Machine-learning estimates for possibly hypothetical materials (not calculations)

HfZr3Bi4 (space group R3, #146)
functional: ML-r2SCAN
elastic constant C44: 45.8 GPa

CuGa2Si2 (space group P-4m2, #115)
functional: ML-r2SCAN
elastic constant C44: 37.4 GPa

Ba8Al2InAu (space group P42/n)
functional: ML-r2SCAN
elastic constant C44: 8.8 GPa

Pb6CeS7Cl (space group C2/m)
functional: ML-r2SCAN+rVV10
elastic constant C44: 22.1 GPa

Ba2YCo3As2O12 (space group P2_1, #4)
functional: ML-r2SCAN+U
elastic constant C44: 51.4 GPa

NdOs4B4 (space group P4_2/n, #86)
functional: ML-r2SCAN
elastic constant C44: 125.0 GPa

Nb2GePbSO6 (space group C2/c, #15)
functional: ML-r2SCAN+rVV10 and r2SCAN
elastic constant C44: 27.9 GPa

Al2RhGa3 (space group P6_3/mmc, #194)
functional: ML-r2SCAN
elastic constant C44: 46.3 GPa

KZnCrF6 (space group P-31c, #163)
functional: ML-r2SCAN+U
elastic constant C44: 18.8 GPa

SrMn2SnO6 (space group R3, #146)
functional: ML-r2SCAN+U
elastic constant C44: 60.5 GPa

SrAl3 (space group R-3m)
functional: ML-r2SCAN
elastic constant C44: 39.8 GPa

Y2Pt4Sn3Bi (space group P-4m2, #115)
functional: ML-r2SCAN
elastic constant C44: 9.4 GPa

DyAu3Ga7 (space group C2)
functional: ML-r2SCAN
elastic constant C44: 39.1 GPa

Mg2Au3Bi (space group P4/mmm)
functional: ML-r2SCAN
elastic constant C44: 24.8 GPa

MgBi6Ag5 (space group Immm, #71)
functional: ML-r2SCAN
elastic constant C44: 12.9 GPa

Pd2PtSb (space group Fm-3m, #225)
functional: ML-r2SCAN
elastic constant C44: 50.0 GPa

Ca2Ni2GeSi (space group P4mm, #99)
functional: ML-r2SCAN
elastic constant C44: 41.2 GPa

ZnYSbS (space group R3m, #160)
functional: ML-r2SCAN+rVV10 and r2SCAN
elastic constant C44: 22.5 GPa

Sr3SnSe4 (space group Pmn21)
functional: ML-r2SCAN+rVV10 and r2SCAN
elastic constant C44: 16.7 GPa

Mg3Ir4Ge (space group Pmmm, #47)
functional: ML-r2SCAN
elastic constant C44: 103.3 GPa

Pu4Np4UPaS20 (space group Amm2, #38)
functional: ML-r2SCAN
elastic constant C44: 37.7 GPa

Zr2NiH5 (space group Cmc2_1, #36)
functional: ML-r2SCAN
elastic constant C44: 61.2 GPa

Ag3Ir3Te8 (space group R-3m, #166)
functional: ML-r2SCAN
elastic constant C44: 18.9 GPa

NiCuGe (space group P6_3/mmc, #194)
functional: ML-r2SCAN
elastic constant C44: 27.6 GPa

Na3AsOS3 (space group Cmc2_1, #36)
functional: ML-r2SCAN
elastic constant C44: 12.9 GPa

Na2Be(OH)4 (space group Pna2_1, #33)
functional: ML-r2SCAN
elastic constant C44: 24.0 GPa

La3Ag4 (space group I4/mmm, #139)
functional: ML-r2SCAN
elastic constant C44: 20.6 GPa

Ca4ZnGa3 (space group Pmm2, #25)
functional: ML-r2SCAN
elastic constant C44: 28.8 GPa

HfSc14TiC5N5 (space group P2/m, #10)
functional: ML-r2SCAN
elastic constant C44: 79.3 GPa

LaNi2BiAs (space group P4/nmm)
functional: ML-r2SCAN
elastic constant C44: 46.4 GPa

Y3Au2Lu2 (space group Cmmm, #65)
functional: ML-r2SCAN
elastic constant C44: 31.4 GPa

SrB6RhW9 (space group Pm, #6)
functional: ML-r2SCAN
elastic constant C44: 144.3 GPa